ML estimates for possibly hypothetical materials (not first-principles results).

orthorhombic platinum tetrafluoride (space group Fdd2, #43), S_{F} defect, in the growth environment that most promotes this defect by ML-r2SCAN with HSE06 band edges (remark: further charges may be stable) => formation energy with Fermi level in mid gap 3.0 eV